A fitted model's guesses for possibly hypothetical materials (not first-principles results).

a-Y₀.₉Be₀.₁O₁.₄₅/4H-SiC insulator-semiconductor interface | ML-r2SCAN with hybrid band edges (remark: a learned potential made the glass; this method failed a lab check) | CBO (Y₀.₉Be₀.₁O₁.₄₅ relative to 4H-SiC): 0.06 eV
amorphous Er0.7Zn0.3O1.35 on InGaAs2 | ML-r2SCAN with hybrid band edges (remark: a learned potential made the glass; this method failed a lab check; 4f levels left out) | CBO (Er₀.₇Zn₀.₃O₁.₃₅ relative to InGaAs₂): 2.00 eV
amorphous Ti0.9Ta0.1O1.49N0.37 on GaN | ML-r2SCAN with hybrid band edges (remark: a learned potential made the glass; this method failed a lab check) | CBO (Ti₀.₉Ta₀.₁O₁.₄₉N₀.₃₇ relative to GaN): 0.26 eV
a-Hf₀.₈Y₀.₂O₁.₉/1L WSe₂ insulator-semiconductor interface | ML-r2SCAN with hybrid band edges (remark: a learned potential made the glass; this method failed a lab check) | CBO (Hf₀.₈Y₀.₂O₁.₉ relative to WSe₂): 1.81 eV